Estimates for ideal, clean interfaces

| formula | functional | remark | work of separation [J/m²] |
|---|---|---|---|
| SrH2(100)/Si(110) interface | ML-estimated r2SCAN+rVV10 | - | 1.7 |
| ZnCr2O4(110)/Bi12GeO20(110) interface | ML-estimated r2SCAN+rVV10 | - | 1.14 |
| Zr(0001)/Ge(100) interface | ML-estimated r2SCAN+rVV10 | this method failed a lab check: work of separation | 3.05 |
| CoAl(110)/YScO3(001) interface | ML-estimated r2SCAN+rVV10 | this method failed a lab check: work of separation | 1.64 |
| ThO2(111)/RbLuSe2(11-20) interface | ML-estimated r2SCAN+rVV10 | - | 0.79 |
| P63/mmc AuSn(0001) on F-43m ZnS(111)A | ML-estimated r2SCAN+rVV10 | this method failed a lab check: work of separation | 1.22 |
| La(111) in contact with NbB(010) | ML-estimated r2SCAN+rVV10 | this method has passed no lab check, and failed one on pairs that react | 3.09 |
| Ti2N(210)/InGaN2(100) [wurtzite (11-20)] interface | ML-estimated r2SCAN+rVV10 | this method failed a lab check: work of separation | 3.4 |
| Ga(100)/Ba3SnO(111) interface | ML-estimated r2SCAN+rVV10 | - | 1.69 |
| La(001) in contact with VC(110) | ML-estimated r2SCAN+rVV10 | this method has passed no lab check, and failed one on pairs that react | 3.63 |
| Co2MnSi(111)/Na(111) interface | ML-estimated r2SCAN+rVV10 | - | 1.65 |
| LaScO3(001)/monoclinic Ga2O3(100) interface | ML-estimated r2SCAN+rVV10 | - | 1.06 |
| Y2C(0001)/DyH2(110) interface | ML-estimated r2SCAN+rVV10 | - | 1.34 |
| Cu3Au(100)/YB12(100) interface | ML-estimated r2SCAN+rVV10 | - | 3.45 |
| LaPt2(110)/BiI3(01-12) interface | ML-estimated r2SCAN+rVV10 | this method failed a lab check: work of separation | 1.83 |
| Pm-3m HoRh(110) on Pm-3m LiTl(111) | ML-estimated r2SCAN+rVV10 | - | 1.78 |
| Zr(0001)/SrMg2N2(10-11) interface | ML-estimated r2SCAN+rVV10 | this method failed a lab check: work of separation | 1.41 |
| Cu3Al(100)/Nb(100) interface | ML-estimated r2SCAN+rVV10 | - | 3.44 |
| P-3m1 SrMg2N2(10-11) on P3121 Te(10-10) | ML-estimated r2SCAN+rVV10 | - | 0.59 |
| Fm-3m NdTe(100) on Im-3m W(100) | ML-estimated r2SCAN+rVV10 | - | 2.68 |
| TaMoN(001)/TaNi3(010) interface | ML-estimated r2SCAN+rVV10 | - | 3.68 |
| P63/mmc AlTi4N3(0001) on P42/mnm GeO2(101) | ML-estimated r2SCAN+rVV10 | this method failed a lab check: work of separation | 5.95 |
| YP(100)/TiSi2(001) (Fddd) interface | ML-estimated r2SCAN+rVV10 | - | 1.75 |
| Rh(100)/TiC(100) interface | ML-estimated r2SCAN+rVV10 | - | 3.66 |
| NdTe(100)/CdTe(100) interface | ML-estimated r2SCAN+rVV10 | this method failed a lab check: work of separation | 0.88 |
| VRh3(100)/Nb3Pt(110) interface | ML-estimated r2SCAN+rVV10 | - | 4.9 |
| SrBiO3(010)/Mg3NF3(100) interface | ML-estimated r2SCAN+rVV10 | - | 1 |
| CoB(001)/NiSi3P4(102) interface | ML-estimated r2SCAN+rVV10 | this method failed a lab check: work of separation | 3.14 |
| V3B4(001)/YCuO2(11-22) interface | ML-estimated r2SCAN+rVV10 | this method failed a lab check: work of separation | 2.26 |
| AgMg(110) in contact with HfSiO4(101) | ML-estimated r2SCAN+rVV10 | this method failed a lab check: a work of adhesion's change between two substrates | 1.42 |
| Pm-3m NiAl(110) on P63/mmc MoSe2(0001) | ML-estimated r2SCAN+rVV10 | this method failed a lab check: work of separation | 0.64 |
| Rh(110)/NaYS2(10-14) interface | ML-estimated r2SCAN+rVV10 | this method failed a lab check: work of separation | 2.12 |